Estimates from a network trained on simulations for possibly hypothetical materials (not calculations).

ML-r2SCAN meta-GGA gives SrTc4As2 (space group Cmmm) a B0 of 99 GPa. ML-r2SCAN meta-GGA predicts that Sc3AsOS (space group P2_1/m) has a B0 of 98 GPa. ML-r²SCAN+rVV10 predicts that Gd4OsBr4 (space group C2/c) has a B0 of 36.8 GPa. ML-r²SCAN+rVV10 predicts that Al3Ga3Si2Te10 (space group C2/m) has a B0 of 23.2 GPa. ML-r2SCAN meta-GGA gives YPt2AlSi (space group P4/nmm) a B0 of 155 GPa. ML-r2SCAN meta-GGA predicts that HfPt9Al2 (space group P4/mmm) has a B0 of 247 GPa. ML-r2SCAN meta-GGA gives BaCuAl (space group P2_13) a B0 of 43.6 GPa. ML-r2SCAN meta-GGA gives SrInRu2Ga2 (space group P4mm) a B0 of 61 GPa. ML-r2SCAN meta-GGA gives Sc2IrGe2 (space group C2/m) a B0 of 127 GPa. ML-r2SCAN meta-GGA gives Ca2Bi2(SbO4)(PO4)2Br (space group P1) a B0 of 63 GPa. ML-r2SCAN meta-GGA gives BaSr2GeO (space group P6_3/mmc) a B0 of 45.9 GPa. ML-r2SCAN meta-GGA gives Ba7Si2Sb2 (space group Cmm2) a B0 of 23.5 GPa.